Estimated by a model fitted to DFT

2H-MoS2 (space group P63/mmc), 1NN complex of an empty Mo lattice site with one La atom in place of a host Mo atom; ML-HSE06; pair binding energy at total charge -1: 1.91 eV
Hf0.5Zr0.5O2 in hafnia's polar orthorhombic form, with Hf and Zr in alternate (001) planes, complex of the F_i defect and the In-on-Zr substitution at nearest-neighbour separation; ML-predicted HSE06; pair binding energy at total charge 0: 1.16 eV
HfO2 (space group Pca21), Na_Hf-Mn_i pair; ML-predicted HSE06 (remark: shallow levels aren't counted); (-3/-4) level measured from the valence band maximum: 5.2 eV
orthorhombic Si2N2O, complex of a single Sn atom replacing Si and B occupying one Si site at nearest-neighbour separation; ML-HSE06; binding energy when E_F lies at mid-gap: 0.32 eV
bixbyite Sc2O3, one K atom in an interstitial position adjacent to one N atom in place of a host O atom; estimated HSE06 (remark: shallow levels aren't counted); transition level below conduction band (+5/+3): 4.54 eV
Y3Al5O12, mobile interstitial Sn in charge state +4, garnet; ML-predicted r2SCAN; rate-limiting migration barrier: 1.67 eV
Au, substitutional Zn on the Au sublattice diffusing with a Au vacancy, fcc; surrogate r2SCAN; kinetic barrier to long-range diffusion: 0.57 eV
MgO (space group Fm-3m), substitutional gallium on the magnesium sublattice paired with indium substituting for magnesium; ML-predicted HSE06 (remark: shallow levels aren't counted); thermodynamic +2/0 level above the valence band: 5.19 eV
InGaZnO4 (space group P2/m), nearest-neighbor pair of tin replacing an indium atom and an As_O substitution, an ordered alloy; surrogate HSE06; binding energy of the 0 complex: 0.55 eV
theta-Al2O3 (space group C2/m), C on O's site next to W on Al's site; surrogate HSE06 (remark: shallow levels aren't counted); +2/+1 ionization level above the VBM: 2.43 eV
zinc-blende GaP, Re_Ga-Cr_i pair; ML-HSE06; stabilization energy of the pair in Re_Ga(-1) + Cr_i(0) → Re_Ga–Cr_i(-1): 0.87 eV
BeO (space group P63mc), +2 state of interstitial Zr, wurtzite; ML-estimated r2SCAN; migration barrier: 2.03 eV
fluorite CaF2, single C atom replacing F and Mg at a site normally held by Ca on neighbouring sites; ML-estimated HSE06; E_B (neutral): 0.75 eV
c-BN, O atom occupying a N site paired with W substituting for B; ML-estimated HSE06; stabilization energy of the pair in O_N(+1) + W_B(0) → O_N–W_B(+1): 1.22 eV
diamond, complex of Al on the C sublattice and the Na_i defect at nearest-neighbour separation; ML-predicted HSE06; binding energy (positive if they attract) (between neutral defects): 5.73 eV
bixbyite In2O3 (space group Ia-3), Cl atom occupying an O site paired with Ga in place of one In atom; surrogate HSE06; binding energy, neutral complex from neutral partners: 0.41 eV
β-Si3N4, Fe_i interstitial beside a Nb atom occupying a Si site; ML-HSE06 (remark: shallow levels aren't counted); transition level above valence band (-2/-3): 5.49 eV
InGaAs2, As-site Si with an adjacent As vacancy in the 0 charge state, ordered zinc-blende; ML-predicted r2SCAN; migration barrier: 2.33 eV
4H-SiC, F on C's site next to interstitial C; ML-HSE06; energy released by the reaction F_C(+1) + C_i(-2) → F_C–C_i(-1): 4.81 eV
rhombohedral LaAlO3, nearest-neighbor pair of Sn on the La site and Cl in place of one O atom; estimated HSE06; binding energy (positive if they attract) (Cl_O(+1) + Sn_La(-1) → Cl_O–Sn_La(0)): 0.57 eV
ZnO (space group P63mc), migration of interstitial phosphorus, wurtzite, charge -1; ML-r2SCAN; diffusion barrier: 1.15 eV
wurtzite GaN (space group P63mc), N interstitial as a nearest neighbour of Ga at an interstitial site; estimated HSE06 (remark: shallow levels aren't counted); E(+2/0) − E_VBM: 2.44 eV
ZrO2, +1 state of Y(i), monoclinic; ML-predicted r2SCAN; kinetic barrier to long-range diffusion: 2.39 eV
α-SnO (space group P4/nmm), pair made of a Be interstitial and a vanadium interstitial; ML-HSE06 hybrid DFT (remark: shallow levels aren't counted); trap level Et − Ev (+/2+): 0.48 eV
TiC (space group Fm-3m), Cr_Ti with a neighbouring V_Ti, rock-salt; surrogate r2SCAN; migration barrier: 5.2 eV
zinc-blende GaSb, Ag-on-Ga substitution immediately neighbouring the Mo_Ga substitutional defect; ML-HSE06 (remark: shallow levels aren't counted); transition level for +1/0 relative to the VBM: 0 eV
Si (space group Fd-3m), C migration by the interstitial mechanism, diamond-cubic, charge +2; ML-HSE06; kinetic barrier to long-range diffusion: 0.92 eV
α-quartz SiO2, single Y atom replacing Si and substitutional As on the Si site on neighbouring sites; ML-predicted HSE06; energy gain upon As_Si(+1) + Y_Si(+1) → As_Si–Y_Si(+2): 0.07 eV
bixbyite Y2O3, substitutional N on the O sublattice next to Sr on the Y site; ML-estimated HSE06; binding energy (positive if they attract) (between neutral defects): 1.54 eV
zinc-blende GaAs (space group F-43m), Si on As's site next to interstitial Fe; ML-estimated HSE06 (remark: shallow levels aren't counted); (0/-1) level measured from the valence band maximum: 1.14 eV
zinc-blende BAs, interstitial Mn atom carrying total charge 0; ML-predicted HSE06; hopping barrier for long-range diffusion: 1.78 eV
hexagonal La2O3, C on La's site next to Te on O's site; ML-estimated HSE06; defect-pair binding energy for C_La(+1) + Te_O(+4) → C_La–Te_O(+5): 2.54 eV